ML estimates for materials that may not exist (not calculations)

When Ga4Ir3SY2 (P-4m2) is calculated with ML-r²SCAN (remark: probably metallic, and in good metals electrons carry most of the heat), the minimum lattice thermal conductivity is 0.623 W/(m K).

We ran ML-r²SCAN on I3In2Ni2Pu2Zn4 (R-3m) (remark: probably metallic, and in good metals electrons carry most of the heat) and found that its minimum lattice thermal conductivity is 0.391 W/(m K).

We ran ML-r2SCAN+rVV10 on AsBrCd3I2 (Pm) and found that its minimum lattice thermal conductivity is 0.257 W/(m K).

When Al3Cu7IrRuSi4 (Amm2) is calculated with ML-r²SCAN (remark: probably metallic, and in good metals electrons carry most of the heat), the minimum lattice thermal conductivity is 1.22 W/(m K).

When GeSiY (Pmmm) is calculated with ML-r²SCAN (remark: probably metallic, and in good metals electrons carry most of the heat), the minimum lattice thermal conductivity is 0.715 W/(m K).

We ran ML-r²SCAN on GeO4Pt (I41md) and found that its minimum lattice thermal conductivity is 1.62 W/(m K).

When Ir2Nb2ScTi7 (P-3m1) is calculated with ML-r²SCAN (remark: probably metallic, and in good metals electrons carry most of the heat), the minimum lattice thermal conductivity is 0.88 W/(m K).

When Bi2InSe4 (R-3m) is calculated with ML-r2SCAN+rVV10 (remark: probably metallic, and in good metals electrons carry most of the heat), the minimum lattice thermal conductivity is 0.326 W/(m K).

We ran ML-r²SCAN on In5Ti7 (C2/m) (remark: probably metallic, and in good metals electrons carry most of the heat) and found that its minimum lattice thermal conductivity is 0.814 W/(m K).

When Fe5Mg2NdPdPt2 (P63mc) is calculated with ML-r²SCAN (remark: probably metallic, and in good metals electrons carry most of the heat), the minimum lattice thermal conductivity is 0.791 W/(m K).

We ran ML-r²SCAN on O6Si2Zr (C2/c) and found that its minimum lattice thermal conductivity is 1.55 W/(m K).

We ran ML-r²SCAN on Cu4GaSn (P-6m2) (remark: probably metallic, and in good metals electrons carry most of the heat) and found that its minimum lattice thermal conductivity is 0.85 W/(m K).